Calculated results with some random noise added

With approximate HSE, we obtain for a silicon substitutional on hafnium neighboring a zirconium-site vacancy in ordered Hf$_{0.5}$Zr$_{0.5}$O$_2$ in Pc, monoclinic (an ordered alloy) (remark: Si_Hf–v_Zr(-4) may not be converged; Si_Hf–v_Zr can rearrange into a lower defect; v_Zr can rearrange into a lower defect) a binding energy (positive if they attract) (Si_Hf(0) + v_Zr(-4) → Si_Hf–v_Zr(-4)) of 1.95 eV.

Calculations on germanium interstitial migration in GaN (2+ charge state) with approximate HSE yield a migration barrier (within the (0 0 1) plane) of 0.56 eV.

With approximate HSE, we obtain for an aluminum substitutional on zinc neighboring the oxygen self-interstitial in InGaZnO$_4$ in P2/m, monoclinic (an ordered alloy) a binding energy (positive if they attract) (Al_Zn(+1) + O_i(0) → Al_Zn–O_i(+1)) of 0.26 eV.

With approximate HSE, we obtain for copper interstitial migration in corundum Al$_2$O$_3$ (1+ charge state) a migration barrier (within the (0 0 1) plane) of 1.85 eV.

Calculations on Si on Ga's site next to Zn on Ga's site in zinc-blende GaAs in F-43m with approximate HSE yield a binding energy (positive if they attract) (Fermi level at the valence band's top) of 0.32 eV.

Calculations on zinc at a substitutional site neighboring carbon in an interstitial position in Si with approximate HSE (remark: Zn_Si–C_i(0) can rearrange into a lower defect; Zn_Si–C_i(0) has rearranged away from the named sites; the host may rearrange around Zn_Si–C_i(0); Zn_Si–C_i can rearrange into a lower defect) yield a binding energy (positive if they attract) (Zn_Si(-1) + C_i(+1) → Zn_Si–C_i(0)) of 1.56 eV.

Calculations on a beryllium substitutional on gallium neighboring a hafnium substitutional on gallium in monoclinic Ga$_2$O$_3$ with approximate HSE yield a transition level above valence band (+1/0) of 0.94 eV.

Calculations on germanium interstitial migration in MgO (neutral charge state) with approximate r²SCAN yield a migration barrier (within the (1 1 1) plane) of 0.27 eV.